According to ML-DFT-r2SCAN, YNi4B4 in P42/nmc, #137 has an elastic tensor component C66 of 108 GPa.
At the ML-r2SCAN+rVV10 level, C26H22N4O2 in P-1, #2 shows an elastic tensor component C66 of 7 GPa.
According to ML-DFT-r2SCAN, CaV2Al4 in I4/mmm, #139 has an elastic tensor component C66 of 95 GPa.
According to ML-DFT-r2SCAN, Mn2TaK in I4/mmm, #139 has an elastic tensor component C66 of 32 GPa.
At the ML-r2SCAN+rVV10 level, NiIn5Po8 in C2, #5 shows an elastic tensor component C66 of 12 GPa.
According to ML-DFT-r2SCAN, ordered LaGe0.5Si0.5 in P21/m, #11 has an elastic tensor component C66 of 49 GPa.
According to ML-DFT-r2SCAN, PdSnSb in Pmn21 has an elastic tensor component C66 of 58 GPa.
According to ML-r2SCAN+rVV10, CsAuS5 in P4212, #90 has an elastic tensor component C66 of 6 GPa.
According to ML-DFT-r2SCAN, Ta2CrPd2B2 in P2/c, #13 has an elastic tensor component C66 of 140 GPa.
At the ML-r2SCAN+rVV10 level, RaCaBiF in P4/nmm, #129 shows an elastic tensor component C66 of 22 GPa.
At the ML-DFT-r2SCAN level, La3Ru2Pt2Fe4 in Immm, #71 shows an elastic tensor component C66 of 39 GPa.
At the ML-DFT-r2SCAN level, Fe2MnBeN in Cmmm, #65 shows an elastic tensor component C66 of 97 GPa.
At the ML-DFT-r2SCAN level, CoCrAlS4 in P4122, #91 shows an elastic tensor component C66 of 37 GPa.
According to ML-DFT-r2SCAN, Be4AgIn3 in P4/mmm, #123 has an elastic tensor component C66 of 38 GPa.
According to ML-r2SCAN+rVV10, Sr2LaAgTe4 in P2/m has an elastic tensor component C66 of 22 GPa.
According to ML-DFT-r2SCAN, BaMn3Cd2As2S9 in C2, #5 has an elastic tensor component C66 of 17 GPa.